Surrogate-model predictions

Compound; Space group; Case; Functional; Remark; Result
monoclinic HfO2; #14; substitutional iron impurity at the hafnium site paired with a substitutional tin impurity at the hafnium site (FeHf–SnHf); ML-predicted hybrid DFT (HSE06); -; E_bind for Fe(Hf)⁻² + Sn(Hf)⁰ -> (Fe(Hf)-Sn(Hf))⁻² (positive = bound) 0.08 eV
diamond cubic Si; #227; substitutional molybdenum dopant paired with a substitutional platinum dopant (MoSi–PtSi); estimated hybrid DFT (HSE06); shallow levels aren't counted; (+2/+1) level relative to the valence band maximum 0.22 eV
3C-SiC; -; manganese–vacancy pair moving on the silicon sublattice, q = 0; ML-predicted hybrid DFT (HSE06); -; migration barrier 5.18 eV
beta-Ga2O3; C2/m; Hf on Ga's site next to Ta on Ga's site; ML-predicted hybrid DFT (HSE06); -; E_bind for Hf(Ga)⁺¹ + Ta(Ga)⁺² -> (Hf(Ga)-Ta(Ga))⁺³ (positive = bound) -0.62 eV